Surrogate-model predictions

Calculations on TiAl(001) [P4/mmm]/Cu3NbSe4(100) [P-43m] with estimated r²SCAN+rVV10 (remark: this method failed a lab check: work of separation) yield an interface separation energy of 2.83 J m⁻².
With estimated r²SCAN+rVV10, we obtain for P63/mmc Hf(10-10) on Pnna BiTaO4(110) (remark: this method failed a lab check: work of separation) an interface separation energy of 3.78 J m⁻².